Output of a DFT surrogate for real and hypothetical materials (not first-principles results).

formula, symmetry, case, theory, remark, result
Sr₂BiAlS₅, "Cmc2₁, no. 36", -, ML-r²SCAN+rVV10 and r²SCAN, -, 66 component of the elastic stiffness tensor in Voigt notation 29.0 GPa
ScPd₆Si₄, "P6̄m2, no. 187", -, ML-r2SCAN, -, bulk modulus (K) 178 GPa
Ca₂ScN₂F, "Pnma, no. 62", "vacancy on the F sublattice (V_F), in the growth that favours it most", ML-r²SCAN with HSE06 band edges, further charges may be stable, defect formation energy of the -1 charge state for E_F at the valence band edge 3.21 eV
ScInGe, "Pnma, no. 62", -, ML-r2SCAN, -, ρλ 26.8 ×10⁻¹⁶ Ω m²
MgZn₂Se₃, "Cc, no. 9", at 300 K, ML-r2SCAN, -, wavenumber below which vibrational modes carry 90% of the heat current 88 1/cm
LiMoO(P2O7), P212121, -, ML-r²SCAN+U shifted to the HSE06 gap, -, birefringence (λ = 589 nm) 0.096
W(110) on Al-ended LiAlO2(101) (γ-LiAlO2 structure), -, -, ML-r²SCAN+rVV10, this method failed a lab check, work of adhesion W_ad (at most 2γ_metal) 2.08 J m-2
CaAg₃V₄Ge₁₂, "Im3̄, no. 204", -, ML-r²SCAN+U, -, reflectance (λ = 450 nm) 55.5 %